Estimated by a model fitted to DFT

P4/mmm NbRu(111) on P4/mmm MnGa(001) / ML-r²SCAN+rVV10 / interfacial work of separation 4.2 J m-2
P42/mnm CoGa3(111) on P6222 NbGe2(0001) / ML-r²SCAN+rVV10 / interfacial work of separation 2.4 J m-2
CuRhO<sub>2</sub> (10-14)/AgGaS<sub>2</sub> (101) interface / ML-r²SCAN+rVV10 / interfacial work of separation 1.1 J m-2
I41md NbAs(001) on Pa-3 ZnSe2(110) / ML-r²SCAN+rVV10 (remark: this method failed a lab check: work of separation) / interfacial work of separation 2.9 J m-2
P4/mmm FeNi(101) on Fm-3m Co(110) / ML-r²SCAN+rVV10 / interfacial work of separation 4.5 J m-2
CoSi (100)/CdGeAs<sub>2</sub> (110) interface / ML-r²SCAN+rVV10 (remark: this method failed a lab check: work of separation) / interfacial work of separation 1.5 J m-2
Pm-3m LaSn3(111) on I4/mmm Ba2HfS4(001) / ML-r²SCAN+rVV10 (remark: this method failed a lab check: work of separation) / interfacial work of separation 0.6 J m-2
Im-3m Nb(110) on P21/m V2O5(001) / ML-r²SCAN+rVV10 (remark: this method failed a lab check: work of separation) / interfacial work of separation 4 J m-2